Surrogate-model predictions

surrogate HSE06 gives a defect pair of a Hf dopant on a Mo site and a Ge dopant on a Mo site in molybdenite (MoS2) (P63/mmc) a binding energy (positive if they attract) (Fermi level at mid-gap) of -0.09 eV.
surrogate HSE06 predicts that Si on Ge's site next to Te on Ge's site in diamond-cubic Ge (Fd-3m) has a binding energy (positive if they attract) (Si_Ge(0) + Te_Ge(+2) → Si_Ge–Te_Ge(+2)) of -0.08 eV.